These calculated values have been blurred a little, so none is exact.

For a system consisting of Sc in place of Al or In at the interface of In0.5Al0.5As on InP(001) (1.43×10¹⁴ per cm²), the approximate r²SCAN E(solute at interface) − E(solute in bulk InP) is 0.01 eV.
If approximate r2SCAN+rVV10 with HSE06 band edges is used for the 2D heterostructure GaS/ZrNI (remark: this method failed a lab check: barrier for holes), the resulting hole barrier from ZrNI into GaS is about 1.4 eV.
The approximate r²SCAN functional places the E_mig within the (0 0 1) plane for migration of the manganese interstitial in Se2W (P6_3/mmc, bulk 2H, +2 charge state, unpaired electrons: 5) at 0.3 eV.
In the approximate r²SCAN description of copper-vacancy-assisted migration of copper-site vanadium in Cu, the diffusivity activation energy E_A is about 1.70 eV.
Approximate r2SCAN+rVV10 predicts the work of separation without relaxation for TaN(110)/1L-MoSi2N4 to be about 0.98 J m-2.
Q: What is the approximate r2SCAN+rVV10 work of separation W_sep for Pnma Ru4Si3(001) on Pmmn Cu3Al(001)? A: about 3.6 J m-2.
Checked the approximate PBE0 association energy (energy released on pairing) for Si_B[+] + V_N[0] ⇌ (Si_B–V_N)[+] for a complex of a nitrogen-site vacancy and a substitutional silicon impurity at the boron site in h-BN and got about 2.7 eV.
